- Co(0001) bonded to LaScO3(001): ML-r²SCAN+rVV10 (remark: this method failed a lab check) work of separation 1.55 J/m²
- WMo3Mg4S12O4 (space group P-1), (1-22) facet, from the bulk band edges: ML-HSE06 ionization energy 6.64 eV
- orthorhombic Co2Si(100)/tetragonal CaGeN2(001), coincidence cell 2: ML-r²SCAN+rVV10 (remark: this method failed a lab check) work of separation 3.42 J/m²
- CuZn(110) bonded to NiGe(210): ML-r²SCAN+rVV10 (remark: this method failed a lab check) work of separation 2.36 J/m²
- IrK2Cl6 (space group I4/mmm): ML-r²SCAN+rVV10 predicted band gap 0.00 eV
- Pt(100)–monolayer HfSe2 interface: ML-r²SCAN+rVV10 unrelaxed work of separation 1.46 J/m²
- ZrRhCu4 (space group F-43m): ML-r²SCAN formation energy -0.28 eV/atom
- PdCs2I2Br2 (space group Pmm2): ML-r²SCAN+rVV10 hole mass 2.82 m_e
- SnGaBa (space group P3m1), (20-21) facet: ML-r²SCAN+rVV10 work function 3.25 eV
- Na2Ca3CeSe6 (space group C2/m), (001) surface: ML-r²SCAN+rVV10 surface energy 0.61 J/m2
- PtIrNi2Ca8 (space group P2/m): ML-r²SCAN plasma frequency 2.48 eV
- WCu2O4 (space group P-1), Mg_Cu: ML-r²SCAN with HSE06 band edges (remark: further charges may be stable) transition level above valence band (+1/0) 1.65 eV
- Ca5B3N6 (space group Im-3m): ML-r²SCAN+rVV10 predicted band gap 0.00 eV
- ScPSe3S (space group P-1), Cl_Se, in the growth limit that most favours this defect: ML-r²SCAN+rVV10 with HSE06 band edges (remark: further charges may be stable) formation energy with Fermi level in mid gap 1.03 eV
- Sb(0001)–monolayer SnS interface: ML-r²SCAN+rVV10 with HSE06 band edges (remark: this method failed a lab check) electron barrier 1.09 eV
- Au8Ru5CrHf4 (space group R-3m): ML-r²SCAN shear modulus 57 GPa